The numbers that follow are not calculations or measurements: all are machine-learned estimates of what the specified method would give. Some random noise has been added.

What does ML-HSE06 give for the binding energy (separated minus paired, all defects neutral) of a defect pair in Si3N4 with Ag at an interstitial site next to the Bi_N substitutional defect? -0.70 eV.
The ML-HSE06 binding energy (energy released when two neutral defects form a neutral pair) for the 1NN complex of a single Fe interstitial with Ru at an interstitial site in zinc-blende InP is 2.05 eV.
The ML-HSE06 prediction for the pair stabilization energy (energy saved by combining two neutral defects into a neutral complex) of one Bi atom in place of a host Mg atom and a single N atom replacing O in adjacent positions in the MgO lattice is about 4.7 eV.
The value we adopt for the ML-HSE06 binding energy (separated minus paired, all defects neutral) of P at a site normally held by Si paired with the Ni interstitial at nearest-neighbour distance in 4H-SiC is 1.6 eV.
Evaluating the association energy (energy released on pairing, with all species neutral) for the Co_Zn substitutional defect directly beside the Zn_i defect in zinc-blende ZnSe with ML-HSE06 gives 1.9 eV.
Applied to the As-on-C substitution next to the Pd_i defect in 3C-SiC (remark: all defects neutral), ML-HSE06 gives the pair binding energy as about 0.8 eV.
ML-HSE06 predicts the pair binding energy for O on the As sublattice and Au occupying one Al site side by side in zinc-blende AlAs (remark: all defects neutral) to be 1.91 eV.
The ML-HSE06 functional places the neutral-state binding energy for an extra Nb atom between lattice sites immediately neighbouring an extra O atom between lattice sites in In0.5Ga0.5As, with In and Ga in alternate (001) planes (the real alloy is mostly random) at 1.50 eV.
Applied to β-Ga2O3 with an interstitial N atom sitting right next to the Ba_Ga substitutional defect, ML-HSE06 gives the neutral complex binding energy as about 1.6 eV.
Method: ML-HSE06; property: pair dissociation energy (energy needed to split the neutral pair into isolated neutral defects); structure: Pt at an interstitial site and P substituting for N on neighbouring sites in wurtzite GaN; value: 1.5 eV.
Going by ML-HSE06, the pair binding strength (energy by which the neutral pair lies below its separate neutral constituents) for the first-neighbour pair formed by the Sb_Ti substitutional defect and an extra Zn atom between lattice sites in SrTiO3 should be 0.0 eV.
The predicted pair binding energy (energy of the isolated neutral defects minus that of the neutral pair) for a single Ti interstitial and substitutional F on the O site side by side in quartz-type GeO2, using ML-HSE06, is 0.16 eV.
Turning to a single S atom replacing O immediately neighbouring As occupying one Cu site in Cu2O, the ML-HSE06 defect binding energy (pair and separate parts all uncharged, positive means bound) amounts to about 1.19 eV.
The ML-HSE06 result for the defect-pair binding energy (all species neutral, positive for attraction) of Fe substituting for Cd and the Hf interstitial in adjacent positions in the CdTe (F-43m) lattice is about 2.22 eV.
